amorphous 47.1ZnO–35.3SiO$_2$–17.6In$_2$O$_3$ (mol%) by ML-r2SCAN+rVV10 (remark: a learned potential made the glass) -> mean bond length 1.951 Å